Estimated by a model fitted to DFT

At the ML-estimated r2SCAN+rVV10 level, P63/mmc Ti2AlN(0001) on Fm-3m Na2Te(110) (remark: this method failed a lab check: work of separation) shows a work per unit area to separate the interface into two free surfaces of 1.4 J m⁻². According to ML-estimated r2SCAN+rVV10, a film of Im3̄m Ta(100) on I4₁/a ZrGeO₄(112) (remark: this method failed a lab check: work of separation) has a work per unit area to separate the interface into two free surfaces of 3.5 J m⁻². At the ML-estimated r2SCAN+rVV10 level, a film of P4₂/mnm MoO₂(100) on P6/mmm ScB₂(112̄0) shows a work per unit area to separate the interface into two free surfaces of 2.8 J m⁻². According to ML-estimated r2SCAN+rVV10, a film of P4/nmm HfSiS(001) on R3̄ MnTiO₃(101̄4) (remark: this method failed a lab check: work of separation) has a work per unit area to separate the interface into two free surfaces of 0.6 J m⁻². According to ML-estimated r2SCAN+rVV10, a film of P4₂/n Zr₃Si(110) on P2₁/c La₂Si₂O₇(011) (remark: this method failed a lab check: work of separation) has a work per unit area to separate the interface into two free surfaces of 1.7 J m⁻². According to ML-estimated r2SCAN+rVV10, a film of Cmcm YGe₃(010) on Cmcm Pd₃Te₂(021) has a work per unit area to separate the interface into two free surfaces of 2.7 J m⁻². According to ML-estimated r2SCAN+rVV10, a film of Fd3̄m Bi₂Ir₂O₇(111) on P3̄m1 Er₂O₂Se(0001) (remark: this method failed a lab check: work of separation) has a work per unit area to separate the interface into two free surfaces of 2.2 J m⁻². At the ML-estimated r2SCAN+rVV10 level, a film of Pm3̄m SrMg(110) on P4/nmm PrOBr(001) (remark: this method failed a lab check: work of separation) shows a work per unit area to separate the interface into two free surfaces of 0.3 J m⁻². At the ML-estimated r2SCAN+rVV10 level, P-3m1 TiSe2(0001) on R-3m Sr2NBr(0001) (remark: this method failed a lab check: work of separation) shows a work per unit area to separate the interface into two free surfaces of 0.1 J m⁻². At the ML-estimated r2SCAN+rVV10 level, a film of P2₁/m ZrS₃(001) on Pnma Sr₃GeO(100) shows a work per unit area to separate the interface into two free surfaces of 1.3 J m⁻². At the ML-estimated r2SCAN+rVV10 level, a film of Pbca HfO₂(001) on Fm3̄m LiF(100) shows a work per unit area to separate the interface into two free surfaces of 0.8 J m⁻². According to ML-estimated r2SCAN+rVV10, an Al₃Sc(111)/Ru-ended caesium chloride-structured RuSi(111) stack (remark: this method has passed no lab check, and failed one on pairs that react) has a reversible work per unit area to separate the interface into two free surfaces of 3.7 J m⁻². At the ML-estimated r2SCAN+rVV10 level, a CuAu(101)/CrB-structured TaB(101) stack (remark: this method has passed no lab check, and failed one on pairs that react) shows a reversible work per unit area to separate the interface into two free surfaces of 3.2 J m⁻². At the ML-estimated r2SCAN+rVV10 level, a Sb(0001)/FeB-structured ZrSi(210) stack (remark: this method has passed no lab check, and failed one on pairs that react) shows a reversible work per unit area to separate the interface into two free surfaces of 1.1 J m⁻². At the ML-estimated r2SCAN+rVV10 level, a film of P6₃/mmc WS₂(0001) on Fm3̄m CdF₂(111) shows a work per unit area to separate the interface into two free surfaces of 0.3 J m⁻². At the ML-estimated r2SCAN+rVV10 level, P21/c Ag2SiS3(001) on P4/nmm PrOI(001) shows a work per unit area to separate the interface into two free surfaces of 0.2 J m⁻².